Calculated results with some random noise added

Within approximate HSE, Ba on Hf's site next to Nb on Hf's site in monoclinic HfO2 in P21/c is found to have a transition level above valence band (-1/-2) of 4.2 eV.